Estimated by a model fitted to DFT

## tetragonal V3B2(100) on hexagonal MgB2(10-11)
estimated r2SCAN+rVV10 results
work of separation: 4.16 J m⁻²

## Fm-3m Ir(100) on F-43m SiC(100)
estimated r2SCAN+rVV10 results
remark: this method failed a lab check: work of separation
work of separation: 6.4 J m⁻²

## cubic YbPd(110) on orthorhombic Ag2BaSnS4(001)
estimated r2SCAN+rVV10 results
remark: this method failed a lab check: work of separation
work of separation: 1.61 J m⁻²

## Pt(001) bonded to B-terminated VB2(0001) (aluminium diboride type)
estimated r2SCAN+rVV10 results
remark: this method has passed no lab check, and failed one on pairs that react
work of separation: 4.43 J m⁻²

## cubic ZnAl2O4(110) on cubic LiAlSi(110)
estimated r2SCAN+rVV10 results
work of separation: 1.76 J m⁻²

## orthorhombic TaB(001) on hexagonal LiPd(10-10)
estimated r2SCAN+rVV10 results
work of separation: 3.82 J m⁻²

## Pm-3m Ca3BiN(100) on Fm-3m SrSe(100)
estimated r2SCAN+rVV10 results
work of separation: 0.71 J m⁻²

## hexagonal WN(10-10) on orthorhombic ZrPtGe(101)
estimated r2SCAN+rVV10 results
work of separation: 2.03 J m⁻²

## monoclinic MoO2(100) on cubic SrHg(110)
estimated r2SCAN+rVV10 results
work of separation: 1.53 J m⁻²

## cubic TiRe(110) on hexagonal BeO(11-20)
estimated r2SCAN+rVV10 results
remark: this method failed a lab check: work of separation
work of separation: 1.33 J m⁻²

## Al(001) bonded to HfC(001) (rock salt type)
estimated r2SCAN+rVV10 results
remark: this method has passed no lab check, and failed one on pairs that react
work of separation: 2.17 J m⁻²

## Pnma TiB(001) on Fm-3m TiC(100)
estimated r2SCAN+rVV10 results
work of separation: 4.9 J m⁻²